Within ML-r2SCAN, Cu2Pd3Pt in R-3m is found to have a resistivity at 300 K of 10.3 μΩ cm.
Ba<sub>3</sub>Pt<sub>7</sub>Zn<sub>2</sub> in R-3m, rhombohedral was studied in ML-PBEsol, where its resistivity at 300 K equals 44.0 μΩ cm.
Within ML-r2SCAN, W<sub>2</sub>MoN<sub>5</sub> in Pc, monoclinic is found to have a resistivity at 300 K of 49 μΩ cm.
Within ML-r2SCAN, Hf4Al2Co9W3 in Cm is found to have a resistivity at 300 K of 105 μΩ cm.
LaNi<sub>4</sub>Sb in P6/mmm, hexagonal was studied in ML-r2SCAN, where its resistivity at 300 K equals 34.1 μΩ cm.
Ga<sub>8</sub>Ge in Pmma, orthorhombic was studied in ML-r2SCAN, where its resistivity at 300 K equals 13.0 μΩ cm.
Within ML-PBEsol, BaPd<sub>5</sub>Ag<sub>2</sub> in I4/mmm, tetragonal is found to have a resistivity at 300 K of 17.0 μΩ cm.
La4As3S in Cmmm was studied in ML-PBEsol, where its resistivity at 300 K equals 21.8 μΩ cm.
NiRhSn<sub>4</sub> in P4/mmm, tetragonal was studied in ML-r2SCAN, where its resistivity at 300 K equals 11.8 μΩ cm.
AcNiIn in P3m1 was studied in ML-r2SCAN, where its resistivity at 300 K equals 53 μΩ cm.
Sr<sub>4</sub>CuSn<sub>8</sub> in Pmm2, orthorhombic was studied in ML-r2SCAN, where its resistivity at 300 K equals 47 μΩ cm.
Within ML-r2SCAN, Sc<sub>4</sub>TiN<sub>5</sub> in I-4m2, tetragonal is found to have a resistivity at 300 K of 26.5 μΩ cm.
HfTi4Fe5 in P4/mmm was studied in ML-PBEsol, where its resistivity at 300 K equals 9.8 μΩ cm.
Within ML-PBEsol with spin–orbit coupling, PdSn2 in C2/m is found to have a resistivity at 300 K of 19.9 μΩ cm.
CaCuAl4 in Cmcm was studied in ML-r2SCAN, where its resistivity at 300 K equals 14.6 μΩ cm.
Within ML-r2SCAN, Mo<sub>5</sub>Al<sub>4</sub>B<sub>20</sub> in P3m1, trigonal is found to have a resistivity at 300 K of 24.9 μΩ cm.